Al2Zn2BPd (space group P3m1) by ML-PBEsol → bulk modulus 116 GPa
Be2Sn2As3P(11-1) (space group C2) by ML-r2SCAN → ionization potential 5.25 eV
cubic ZrO2(111)/orthorhombic LiC(101) interface, coincidence cell 2 by ML-r2SCAN+rVV10 (remark: this method failed a lab check) → work of separation 0.85 J/m²
monoclinic TaAs2(100) deposited on tetragonal NiF2(110) by ML-r2SCAN+rVV10 with HSE06 band edges (remark: this method failed a lab check) → electron barrier 2.56 eV
Tl4GeSiSe6 (space group P1) by ML-r2SCAN+rVV10 → hole mass 0.92 m_e
LiPd3Si2 (space group P21/m), (100) surface by ML-r2SCAN → work function 3.64 eV
Na2Cu2US4 (space group C2/m) by ML-HSE06 → predicted band gap 1.84 eV
STO (space group R3m) by ML-r2SCAN → mean linear thermal expansion at 300 K 9.8 ppm/K
BeCu on 4H-SiC(0001) by ML-r2SCAN → interface energy 1.99 J/m²
AuCuS (space group Pnma), Au vacancy diffusion, ion charge: 1, path: the easiest by ML-r2SCAN on a learned potential's paths → migration barrier 0.42 eV
Mn4Ag7Pd3S11 (space group F-43m) by ML-HSE06 → predicted band gap 0.00 eV
MoNb/HfO2 interface by ML-r2SCAN (remark: a learned potential made the glass; this method failed a lab check) → effective work function 3.78 eV
CoHC5O4 (space group C2/m) by ML-r2SCAN → bulk modulus 48.9 GPa
β-(AlxGa1−x)2O3 (x = 0.125)/β-Al1.25In0.25Ga0.5O3 heterostructure grown on β-Al1.5Ga0.5O3(−201) by an ML model of a dielectric-dependent hybrid + SOC (remark: this method failed a lab check) → hole barrier from the first layer into the second 0.03 eV
Rb3AuGe4 (space group Pmmn), Sc(Ge) defect, growth conditions giving the lowest defect formation energy by ML-r2SCAN with HSE06 band edges (remark: further charges may be stable) → formation energy with Fermi level in mid gap 2.23 eV
interface between Cd(0001) and TaC(110) by ML-r2SCAN+rVV10 (remark: this method failed a lab check) → work of separation 2.26 J/m²
Cu3RhSi4 (space group P2_1/m) by ML-r2SCAN → resistivity at 300 K 20.1 μΩ cm
cadmium sulphide (space group P6_3mc), Cd vacancy diffusion, ion charge: 2, path: the easiest by ML-r2SCAN+rVV10 on a learned potential's paths → migration barrier 0.82 eV
NdTe2O5Br (space group I4/mmm) by ML-r2SCAN+rVV10 → hole mass 1.12 m_e
In0.8125Ga0.1875As0.1875P0.6875Sb0.125/In0.625Ga0.375P0.5Sb0.5 heterostructure grown on GaSb(001) by ML-HSE06 + SOC (remark: this method failed a lab check) → hole barrier from the first layer into the second -0.18 eV
amorphous S73Sn14W13 oxide by ML-r2SCAN+rVV10 (remark: a learned potential made the glass) → density 3.71 g/cm³
GaAs1−xSbx (x = 0.5625)/Cd0.8125Mg0.1875S0.875Te0.125 heterostructure grown on InP(001) by ML-HSE06 + SOC (remark: this method failed a lab check) → hole barrier from the first layer into the second 1.52 eV
KAlSnS4(112) (space group I-4) by ML-r2SCAN → ionization potential 6.01 eV
Pt4Ni3 (space group P-6) by ML-r2SCAN+D4 → shear modulus 75 GPa